According to ML-DFT-r2SCAN, LiNbS2 in #194 has an electron band mass of 0.7 m₀.
At the ML model of a learned potential level, amorphous As40Sb18Se27Te15 shows a volumetric mass density of 5.0 g/cm3.
According to ML-DFT-r2SCAN, the (100) Ca3Al2P4 surface in #14 (from the bulk band edges) has a VBM depth below vacuum of 4.1 eV.
According to ML-r²SCAN+U+rVV10, the (11-1) stannic oxide surface in #12 has a surface formation energy of 1.4 J/m^2.
At the ML-r²SCAN+rVV10 level, amorphous Ti66Si34 oxide (remark: a learned potential made the glass) shows a formation energy of -3.2 eV atom⁻¹.
At the ML-DFT-PBEsol level, W2Sb in P4/nmm shows an enthalpy of formation of 0.2 eV atom⁻¹.
At the ML-DFT-r2SCAN level, a neutral v(O) center in C22H28N2O4 in #2 (under oxygen-rich conditions) shows a formation energy of 2.7 eV.
At the ML-r²SCAN+rVV10 with HSE06 band edges level, monolayer InSe on Ag(100) (remark: this method failed a lab check) shows an electron Schottky barrier of 0.1 eV.
At the ML-DFT-HSE06 level, Sb on S's site in SrS in Fm-3m (remark: further charges may be stable) shows a trap level Et − Ev (0/1-) of 1.7 eV.
According to ML-DFT-r2SCAN, Ge12Ag6Sn in #148 has a ħω_p of 2.6 eV.
At the ML-DFT-r2SCAN level, the (10-3) Ag5Au4Zn2 surface in #2 shows a surface formation energy of 0.9 J/m^2.
According to ML-r²SCAN+rVV10, a film of MgH2(100) on ilmenite-type CaSnO3(01-12) (remark: this method failed a lab check) has an ideal work of separation of 1.3 J/m^2.